Estimates for ideal, clean interfaces

| formula | functional | remark | work of separation [J/m2] |
|---|---|---|---|
| film of R3̄m Y₂C(101̄4) on P2₁3 CoSi(110) | ML-predicted r2SCAN+rVV10 | - | 2.7 |
| film of C2/m TaAs₂(201̄) on Pm3̄m TiTc(100) | ML-predicted r2SCAN+rVV10 | - | 3.8 |
| film of P6₃/mmc InGaO₃(0001) on Pm3̄m CsPbBr₃(110) | ML-predicted r2SCAN+rVV10 | - | 0.5 |
| La(001) on SrO-ended SrTiO3(001) (cubic perovskite structure) | ML-predicted r2SCAN+rVV10 | this method failed a lab check: a work of adhesion's change between two substrates | 1.1 |
| film of P6̄m2 WN(0001) on R3̄m Ti₅Al₂C₃(0001) | ML-predicted r2SCAN+rVV10 | - | 6.1 |
| Fm-3m NaCl(100) on I-42d CuPN2(101) | ML-predicted r2SCAN+rVV10 | - | 0.7 |
| film of Imma BaAg₂(011) on P4/mbm V₃B₂(100) | ML-predicted r2SCAN+rVV10 | - | 2.1 |
| film of P4₂/mnm IrO₂(110) on P4₂/mnm MoO₂(001) | ML-predicted r2SCAN+rVV10 | - | 1.9 |
| Fe(110) deposited on layered boron nitride-type BN(0001) | ML-predicted r2SCAN+rVV10 | this method failed its lab check | 0.8 |
| film of Fm3̄m Au(111) on P4/nmm NdOCl(001) | ML-predicted r2SCAN+rVV10 | this method failed a lab check: work of separation | 0.4 |
| P-421m BaSe3(101) on F-43m GaSb(111)B | ML-predicted r2SCAN+rVV10 | - | 0.8 |
| I41/amd YSi2(001) on I41md NbP(001) | ML-predicted r2SCAN+rVV10 | - | 3.6 |
| film of Im3̄m Cr(110) on Pm3̄m LaPd₃(111) | ML-predicted r2SCAN+rVV10 | - | 3.1 |
| film of Imm2 Cu₂GeTe₃(101) on P4/nmm LaOF(101) | ML-predicted r2SCAN+rVV10 | this method failed a lab check: work of separation | 0.8 |
| film of Pnnm PtGe₂(110) on F4̄3m LiAlSi(110) | ML-predicted r2SCAN+rVV10 | this method failed a lab check: work of separation | 1.5 |
| Ce(111) on C-ended Ti3AlC(001) (antiperovskite structure) | ML-predicted r2SCAN+rVV10 | this method has passed no lab check, and failed one on pairs that react | 2.7 |
| Re(0001) deposited on Al-terminated AlB₂(0001) | ML-predicted r2SCAN+rVV10 | this method has passed no lab check, and failed one on pairs that react | 4.1 |
| film of R3̄m BaGeF₆(011̄2) on P3̄m1 MgBe₂N₂(101̄1) | ML-predicted r2SCAN+rVV10 | - | 0.8 |
| Fm-3m Ca(100) on Pm-3m ThRh3(110) | ML-predicted r2SCAN+rVV10 | - | 3.1 |
| P63/mmc Os(0001) on I4/mmm Th2N2Te(103) | ML-predicted r2SCAN+rVV10 | this method failed a lab check: work of separation | 2.1 |
| film of Pm3̄m BaNbO₃(110) on Fm3̄m PbS(100) | ML-predicted r2SCAN+rVV10 | this method failed a lab check: work of separation | 1 |
| film of Pm3̄m Sc₃InN(100) on Pnma TiSi(001) | ML-predicted r2SCAN+rVV10 | - | 2.7 |
| film of P6₃/mmc Hf(101̄0) on Fm3̄m CaS(100) | ML-predicted r2SCAN+rVV10 | this method failed a lab check: work of separation | 1.2 |
| film of Fd3̄m ScNi₂(110) on P4̄m2 AlInAs₂(112) [zincblende (110)] | ML-predicted r2SCAN+rVV10 | this method failed a lab check: work of separation | 2.7 |
| film of Pm3̄m NdHg(110) on F4̄3m GaSb(110) | ML-predicted r2SCAN+rVV10 | this method failed a lab check: work of separation | 1.4 |
| film of P6̄m2 WC(112̄0) on Pnma Sr₂Si(001) | ML-predicted r2SCAN+rVV10 | this method failed a lab check: work of separation | 2.2 |
| film of R3̄m NiCl₂(0001) on R3̄c AlF₃(011̄2) | ML-predicted r2SCAN+rVV10 | - | 0.2 |
| film of Fm3̄m KI(100) on Fm3̄m SrO(100) | ML-predicted r2SCAN+rVV10 | - | 0.3 |
| film of P6/mmm LaZn₅(0001) on Fm3̄m AgCl(100) | ML-predicted r2SCAN+rVV10 | this method failed a lab check: work of separation | 1.4 |
| film of Fm3̄m Na₂O(111) on P6₃/mmc BN(0001) | ML-predicted r2SCAN+rVV10 | - | 0.3 |
| film of P4/mbm Hf₃Ge₂(100) on Fd3̄m Ca₂Ta₂O₇(100) | ML-predicted r2SCAN+rVV10 | this method failed a lab check: work of separation | 1.9 |
| I4/mcm V5Si3(110) on P42/ncm AuI(001) | ML-predicted r2SCAN+rVV10 | this method failed a lab check: work of separation | 1.7 |